Estimated by a model fitted to DFT

Compound; Functional; Remark; Work of separation [J/m²]
film of Fm-3m Ag(100) on Pn-3m SiC₂N₄(110); ML-estimated r²SCAN+rVV10; this method failed a lab check: work of separation; 0.44
film of P2/c ZnWO₄(010) on R-3m BaTiF₆(01-12); ML-estimated r²SCAN+rVV10; -; 0.63
film of Cmc2₁ Zn₂PN₃(100) on Pmc2₁ AlInN₂(010) [wurtzite (10-10)]; ML-estimated r²SCAN+rVV10; -; 1.64
film of R-3m Bi₂Se₃(0001) on P4₂/ncm AuBr(001); ML-estimated r²SCAN+rVV10; -; 0.19
P-31c Ti6O(10-10) on Cmcm CaTi2O4(001); ML-estimated r²SCAN+rVV10; -; 3.08
film of F-43m ScNiBi(110) on R-3m RbSmO₂(10-14); ML-estimated r²SCAN+rVV10; -; 0.98
film of Fd-3m Ge(100) on I-42m Cu₂ZnGeSe₄(001); ML-estimated r²SCAN+rVV10; -; 0.82
fluorite-structured NiSi₂(111)–K(110) interface; ML-estimated r²SCAN+rVV10; this method has passed no lab check, and failed one on pairs that react; 1.16